ML estimates for known or invented materials (not simulated directly).

Crystal  Symmetry  Case  Functional  E_f [eV]
NaAlH3  No. 14  V_Al^{0} defect, μ_Al at the Al-rich limit  ML-r2SCAN meta-GGA  1.53
Cr8Co4Ga3Sn  Pm-3m  neutral Ga vacancy, Ga-rich  ML-DFT (PBEsol)  2.85
Sc3VO4  No. 65  Vac_V^{0} defect, μ_V at the V-rich limit  ML-r2SCAN+U  0.33
Y3Ru  No. 62  V_Ru^{0} defect, μ_Ru at the Ru-rich limit  ML-r2SCAN meta-GGA  1.64